Machine-learning estimates, not calculations

We ran ML-r²SCAN+rVV10 on a hexagonal TiB2 (0001)/cubic PdCu3 (111) stack and found that its work of separation is 4.63 J/m².
When a cubic Fe (110)/monoclinic TaON (11-1) stack is calculated with ML-r²SCAN+rVV10 (remark: this method failed a lab check: work of separation), the work of separation is 2.39 J/m².
When a B1 NaI (100)/cubic MgTe2 (100) stack is calculated with ML-r²SCAN+rVV10, the work of separation is 0.19 J/m².
We ran ML-r²SCAN+rVV10 on an antiperovskite Ti3InN (100)/cubic HoTe (100) stack and found that its work of separation is 2.19 J/m².
We ran ML-r²SCAN+rVV10 on a tetragonal Hf2Si (101)/orthorhombic ZrPtGe (101) stack and found that its work of separation is 3.55 J/m².
When a Na (110) coating on N-terminated Ta2N (11−21) is calculated with ML-r²SCAN+rVV10 (remark: this method has passed no lab check, and failed one on pairs that react), the work of separation is 0.96 J/m².
When a hexagonal BaAg5 (11-21)/fcc Pt (111) stack is calculated with ML-r²SCAN+rVV10, the work of separation is 2.89 J/m².
We ran ML-r²SCAN+rVV10 on Fm-3m Cu(100) on P4/mmm NbRu(101) and found that its work of separation is 4.01 J/m².
We ran ML-r²SCAN+rVV10 on a Pt (111) coating on Ti-terminated Ti5Si3 (10−11) (remark: this method has passed no lab check, and failed one on pairs that react) and found that its work of separation is 5.42 J/m².
When a hexagonal Ti (10-10)/bcc Mo (110) stack is calculated with ML-r²SCAN+rVV10, the work of separation is 5.57 J/m².
We ran ML-r²SCAN+rVV10 on an Au (111) coating on WSi-terminated W5Si3 (110) (remark: this method has passed no lab check, and failed one on pairs that react) and found that its work of separation is 3.4 J/m².
When a hexagonal Zr5Al3C (0001)/rhombohedral Bi2GeTe4 (0001) stack is calculated with ML-r²SCAN+rVV10 (remark: this method failed a lab check: work of separation), the work of separation is 1.92 J/m².
When a body-centered tetragonal In (001)/rhombohedral Ga3PO7 (11-20) stack is calculated with ML-r²SCAN+rVV10 (remark: this method failed a lab check: work of separation), the work of separation is 1.53 J/m².
We ran ML-r²SCAN+rVV10 on a Li (110) coating on Sr2TiO4 (001) (remark: this method failed a lab check: a work of adhesion's change between two substrates) and found that its work of separation is 1.04 J/m².
When a cubic HfN (100)/pyrochlore Bi2Ir2O7 (100) stack is calculated with ML-r²SCAN+rVV10, the work of separation is 3 J/m².
When a cubic CoCr2O4 (100)/defect chalcopyrite ZnIn2Se4 (001) stack is calculated with ML-r²SCAN+rVV10, the work of separation is 1.32 J/m².
We ran ML-r²SCAN+rVV10 on a cubic Fe (110)/delafossite PtCoO2 (0001) stack and found that its work of separation is 5.98 J/m².
When Fm-3m Pt(100) on I-42d MgSiAs2(101) is calculated with ML-r²SCAN+rVV10 (remark: this method failed a lab check: work of separation), the work of separation is 3.12 J/m².
When I-42m V3S(100) on P4/nmm BiOI(001) is calculated with ML-r²SCAN+rVV10 (remark: this method failed a lab check: work of separation), the work of separation is 0.92 J/m².
We ran ML-r²SCAN+rVV10 on P4/nmm InBi(102) on P63/m Nb3Te4(10-10) and found that its work of separation is 0.94 J/m².
When Pm-3m ScRh3(111) on P-31m BaSb2O6(11-20) is calculated with ML-r²SCAN+rVV10 (remark: this method failed a lab check: work of separation), the work of separation is 2.59 J/m².
When a cubic ZrIr3 (110)/cubic K2SiF6 (110) stack is calculated with ML-r²SCAN+rVV10 (remark: this method failed a lab check: work of separation), the work of separation is 0.6 J/m².
When an Ag (111) coating on LiNbO3 (11−20) is calculated with ML-r²SCAN+rVV10 (remark: this method failed a lab check: a work of adhesion's change between two substrates), the work of separation is 0.61 J/m².
We ran ML-r²SCAN+rVV10 on a fcc Pt (110)/hexagonal TaB2 (0001) stack and found that its work of separation is 5.98 J/m².
When Fd-3m Bi2Ir2O7(100) on Fm-3m Ir(111) is calculated with ML-r²SCAN+rVV10, the work of separation is 1.82 J/m².
We ran ML-r²SCAN+rVV10 on an orthorhombic PdSi (011)/hexagonal Li3P (10-10) stack (remark: this method failed a lab check: work of separation) and found that its work of separation is 1.21 J/m².
We ran ML-r²SCAN+rVV10 on a cubic SrCl2 (111)/ε-GaSe (0001) stack and found that its work of separation is 0.18 J/m².
When a CaCu5-type ThIr5 (11-21)/hexagonal Co (10-11) stack is calculated with ML-r²SCAN+rVV10, the work of separation is 4.13 J/m².
When Fm-3m YSe(100) on P63/mcm Sc5Si3(0001) is calculated with ML-r²SCAN+rVV10, the work of separation is 1.51 J/m².
When Fm-3m Rb2O(110) on Pm-3m Ca3PN(110) is calculated with ML-r²SCAN+rVV10, the work of separation is 1.08 J/m².
When a tetragonal CuAl2 (211)/monoclinic PbTi3O7 (001) stack is calculated with ML-r²SCAN+rVV10 (remark: this method failed a lab check: work of separation), the work of separation is 1.34 J/m².
When P63/m Nb3S4(10-10) on P42/mnm GeO2(100) is calculated with ML-r²SCAN+rVV10 (remark: this method failed a lab check: work of separation), the work of separation is 1.51 J/m².